Ba1 Co3 Se6 in C2/m by ML-r²SCAN+U and PBEsol+U → electronic permittivity 16
Pb4 Se5 Sr1 in P4/mmm by ML-HSE06, on the structure from r²SCAN+rVV10 → electronic permittivity in HSE06 13
chalcopyrite BeGeAs2 by ML-HSE06 → electronic permittivity 11
Ba2CaRuC2O9 in P-1 by ML-r2SCAN → electronic permittivity 3.6
Br1 O4 P1 Sn2 in Ama2 by ML-HSE06 → electronic permittivity 4.3
rubidium cobalt trichloride (RbCoCl3) in P63/mmc by ML-HSE06 → electronic permittivity 2.9
Cr2 K2 O8 Sr1 in R-3m by ML-r2SCAN → electronic permittivity 3.1
FrPbI3 in Pnma by ML-r²SCAN and r²SCAN+rVV10 → electronic permittivity 4.7
NaLaTa2O7 in I-4m2 by ML-r2SCAN → electronic permittivity 4.2
(O2)SnI5 in C2 by ML-r²SCAN+rVV10 and HSE06 → electronic permittivity 5.2
Bi1 Sb1 Se6 V1 in C2/c by ML-r²SCAN+U and HSE06 → electronic permittivity 12
Ba3 Ca1 Mo1 O6 Pa2 Se6 in Cc by ML-HSE06 → electronic permittivity 5.4
hafnium(IV) nitride (Hf3N4) in I-43d by ML-HSE06 → electronic permittivity 9
Al1 Ba3 F1 O4 in I4/mcm by ML-r2SCAN → electronic permittivity 3.5
C3 Sc4 in I-43d by ML-r2SCAN → electronic permittivity 16
Ca1 Se3 Sr2 in Fdd2 by ML-r²SCAN and r²SCAN+rVV10 → electronic permittivity 4.8
Br8 Cu1 Ga1 In4 in F-43m by ML-r²SCAN and HSE06 → electronic permittivity 4.9
Mn3 Na5 S10 Sb2 in P1 by ML-PBEsol+U, on the structure from r²SCAN+U → electronic permittivity 6.7
Au1 K3 O2 in C2/c by ML-r2SCAN → electronic permittivity 3.3
As3 Bi1 Te6 in C2/c by ML-r2SCAN → electronic permittivity by r2SCAN 27
B2 H4 O6 Zn1 in C2/c by ML-r2SCAN → electronic permittivity 2.6
Li2 S8 Ti1 Zn5 in C2/m by ML-r2SCAN → electronic permittivity 6.9
B2 Li3 O12 Sm1 W2 in P63mc by ML-HSE06 → electronic permittivity 3.5
B6 Ba2 Hg1 O12 in R-3 by ML-r²SCAN+U and HSE06 → electronic permittivity 2.9